compound & symmetry & case & theory & remark & result \\
\hline
Zn$_2$SiO$_4$ & Pnma, orthorhombic & T = 300 K & ML-r2SCAN+U & - & median free path ℓ of the phonons that carry heat 115 nm \\
SrWPt$_2$In & I$\bar{4}$m2, tetragonal & - & ML-r2SCAN & - & imaginary part of the dielectric constant due to interband transitions at 0.5 eV 41.8 \\
TbPr$_4$Ga$_3$O$_{12}$ & P$\bar{1}$, triclinic & T = 300 K & ML-r2SCAN & - & lattice thermal conductivity 4.3 W/(m K) \\
ordered Cd$_{0.2}$Zn$_{0.8}$Te & P3m1, trigonal & - & ML-r2SCAN+rVV10 & - & predicted E$_g$^SOC 1.15 eV \\
Mg$_3$Cu$_6$Ge$_3$Te$_4$S$_8$ & P2$_1$, monoclinic & - & ML-r2SCAN and r2SCAN+rVV10 & - & birefringence magnitude 0.115 \\
Al$_5$P$_3$Se$_3$ & Cm, monoclinic & neutral Al vacancy & ML-r2SCAN & - & ΔM$_{tot}$ per vacancy 1.051 μB \\
Y$_3$HfTi$_5$Si$_{14}$Mo$_8$ & P6$_3$/mcm, hexagonal & - & ML-r2SCAN & - & net spin moment 0.000 μ_B/atom \\
Y$_4$Sn$_2$B$_3$ & C2/m, monoclinic & - & ML-r2SCAN+rVV10 & - & solar-weighted absorptance of an optically thick sample 51.7 % \\
Tb2BiCuS5 & Pnma & - & ML-r2SCAN & - & total integrated IR intensity 4621 km/mol \\
Ba$_2$Pd & P6$_3$/mmc, hexagonal & - & ML-r2SCAN & - & rms electron group velocity at E$_F$ 4.35 ×10⁵ m/s \\
CsInO2 & R-3m & interstitial Cs & ML-DD-RSH-CAM & further charges may be stable & donor ionization energy (+1/0) 0.32 eV \\
K$_3$LiCu$_2$F$_9$ & P$\bar{3}$m1, trigonal & - & ML-r2SCAN & - & lowest plasmon frequency 1.0 eV \\
Sm$_4$Y$_3$ScN$_8$ & R$\bar{3}$, rhombohedral & - & ML-r2SCAN & - & electron effective mass in the ab plane 0.239 m_e \\
Y10B2Br15 & P63/mmc & - & ML-r2SCAN+rVV10 & - & imaginary part of the dielectric constant due to interband transitions at 5 eV 2.63 \\
Co$_2$Ni$_3$Pd$_2$ & C2/m, monoclinic & - & ML-r2SCAN & - & DOS at E$_F$ with SOC 0.89 per eV per atom \\
NbS$_2$Br$_2$ & C2/m, monoclinic & - & ML-r2SCAN+rVV10 & - & mass-specific isochoric heat capacity at 298 K 0.355 J/(g K) \\
ordered Al$_{1.5}$Ga$_{0.5}$Cu & Cmmm, orthorhombic & - & ML-r2SCAN & - & imaginary part of the dielectric constant due to interband transitions at 1.5 eV 32.6 \\
PuPt & Pnma, orthorhombic & - & ML-r2SCAN & - & imaginary part of the dielectric constant due to interband transitions at 1.5 eV 22.9 \\
CrBiCo2 & Pnma & - & ML-r2SCAN & - & centroid of the phonon DOS 151 cm⁻¹ \\
Ag$_6$TaPSe$_8$ & P$\bar{4}$m2, tetragonal & - & ML-r2SCAN+rVV10 and r2SCAN & - & longitudinal piezoelectric d constant maximised over direction 8.7 pC/N \\
a-Se$_{0.46}$In$_{0.3}$Si$_{0.24}$ & - & - & ML-r2SCAN+rVV10 & a learned potential made the glass & average coordination number Z 3.2 \\
Cr$_2$Ni$_9$Pd & P4/mmm, tetragonal & - & ML-r2SCAN & - & ρ × λ (best axis) 8.8 ×10⁻¹⁶ Ω m² \\
Ni$_2$InZn & Cmmm, orthorhombic & - & ML-r2SCAN & - & density of electronic states at ε$_F$ 0.481 per eV per atom \\
Co$_9$Cu$_2$Ga & P4/mmm, tetragonal & - & ML-r2SCAN & - & R(633 nm) 66.4 % \\